# Values estimated by a neural network (not calculations)

Calculations on trigonal BiGeTaO<sub>6</sub> in P-31c, No. 163 with ML-r2SCAN yield a static relative permittivity of 51.4.
Calculations on orthorhombic lutetium tin oxide Lu<sub>4</sub>SnO<sub>8</sub> in Cmc2<sub>1</sub>, No. 36 with ML-PBE0 yield a static relative permittivity of 11.4.
Calculations on triclinic magnesium ruthenium nitride Mg<sub>4</sub>RuN<sub>4</sub> in P-1, No. 2 with ML-r²SCANh yield a static relative permittivity of 17.8.
With ML-r2SCAN, we obtain for SrCaS4 in P63/m a static relative permittivity of 9.7.
Calculations on rhombohedral MgAl<sub>2</sub>Se<sub>2</sub>S<sub>2</sub> in R-3m, No. 166 with ML-r²SCAN and r²SCAN+rVV10 yield a static relative permittivity of 7.8.
Calculations on Ba3Y8HfO17 in Pnma with ML-r2SCAN yield a static relative permittivity of 17.9.
Calculations on cubic strontium mercury selenide SrHgSe<sub>2</sub> in P2<sub>1</sub>3, No. 198 with ML-r²SCANh yield a static relative permittivity of 13.1.
Calculations on triclinic CuGeF<sub>4</sub> in P-1, No. 2 with ML-r²SCAN and r²SCAN+rVV10 yield a static relative permittivity of 10.3.
Calculations on monoclinic U<sub>2</sub>(CN<sub>2</sub>)Cl<sub>2</sub> in C2/m, No. 12 with ML-r²SCAN and HSE06 yield a static relative permittivity of 14.7.
With ML-r2SCAN, we obtain for triclinic Mg<sub>3</sub>Hg<sub>3</sub>Se<sub>5</sub>S<sub>10</sub> in P1, No. 1 a static relative permittivity of 11.6.
With ML-r²SCAN+U and HSE06, we obtain for monoclinic LiMn<sub>2</sub>FeCu<sub>6</sub>O<sub>15</sub> in C2/c, No. 15 a static relative permittivity of 16.2.
Calculations on cubic SrLaFeTiO<sub>6</sub> in F-43m, No. 216 with ML-r²SCAN+U and HSE06 yield a static relative permittivity of 79.
With ML-r²SCAN+U and HSE06, we obtain for orthorhombic potassium manganese oxide K<sub>6</sub>MnO<sub>4</sub> in Cmce, No. 64 a static relative permittivity of 8.9.
Calculations on triclinic La<sub>3</sub>V<sub>2</sub>SiAg<sub>2</sub>TeS<sub>11</sub> in P-1, No. 2 with ML-r2SCAN yield a static relative permittivity of 16.1.
With ML-r²SCAN and PBEsol+U, we obtain for HfCrAgGe3Te7 in P21 a static relative permittivity of 34.5.
With ML-r²SCAN and r²SCAN+rVV10, we obtain for orthorhombic copper cadmium aluminum sulfide CuCdAlS<sub>3</sub> in C222, No. 21 a static relative permittivity of 8.5.
With ML-PBEsol+U, we obtain for orthorhombic aluminum tin oxide Al<sub>2</sub>SnO<sub>4</sub> in Ama2, No. 40 a static relative permittivity of 10.8.
With ML-r²SCAN and PBEsol+U, we obtain for orthorhombic MnSb<sub>2</sub>O<sub>4</sub> in Pnma, No. 62 a static relative permittivity of 14.9.
Calculations on tetragonal hafnium magnesium copper oxide Hf<sub>6</sub>Mg<sub>2</sub>Cu<sub>6</sub>O<sub>17</sub> in I4/m, No. 87 with ML-PBE0 yield a static relative permittivity of 13.6.
With ML-r²SCAN0, we obtain for AlMoO4 in P2221 a static relative permittivity of 19.2.
Calculations on cubic platinum scandium oxide PtSc<sub>2</sub>O<sub>4</sub> in Fd-3m, No. 227 with ML-r²SCAN+U, with HSE06's ε∞ yield a static relative permittivity of 18.2.
Calculations on rhombohedral KSr<sub>3</sub>SbO<sub>6</sub> in R-3c, No. 167 with ML-r2SCAN yield a static relative permittivity of 11.5.
Calculations on orthorhombic iron aluminum oxide FeAl<sub>4</sub>O<sub>7</sub> in Cmcm, No. 63 with ML-r²SCAN+U, with HSE06's ε∞ yield a static relative permittivity of 7.0.
Calculations on tetragonal Rb<sub>2</sub>Ti<sub>4</sub>Mn<sub>6</sub>Al<sub>2</sub>O<sub>23</sub> in P-42<sub>1</sub>c, No. 114 with ML-r²SCAN+U and HSE06 yield a static relative permittivity of 13.8.
With ML-r²SCAN, with HSE06's ε∞, we obtain for tetragonal bismuth yttrium oxide Bi<sub>5</sub>Y<sub>3</sub>O<sub>12</sub> in P4/nbm, No. 125 a static relative permittivity of 21.4.
Calculations on tetragonal gallium aluminum arsenide Ga<sub>2</sub>AlAs<sub>3</sub> in I-4m2, No. 119 with ML-r²SCAN and r²SCAN+rVV10 yield a static relative permittivity of 12.1.
Calculations on monoclinic radium calcium copper oxide RaCaCuO<sub>3</sub> in C2/m, No. 12 with ML-r²SCAN and HSE06 yield a static relative permittivity of 14.4.
With ML-r2SCAN, we obtain for AgScO2 in C2 a static relative permittivity of 13.1.
Calculations on rhombohedral TlBiTiSnO<sub>6</sub> in R3m, No. 160 with ML-r2SCAN yield a static relative permittivity of 58.0.
Calculations on Sn2TeS6 in P-31m with ML-r²SCAN and r²SCAN+rVV10 yield a static relative permittivity of 31.8.
With ML-r²SCANh, we obtain for tetragonal LiHI<sub>2</sub> in P4<sub>2</sub>nm, No. 102 a static relative permittivity of 9.1.
With ML-r²SCAN and r²SCAN+rVV10, we obtain for monoclinic CsBaInSbAs<sub>2</sub> in C2, No. 5 a static relative permittivity of 13.1.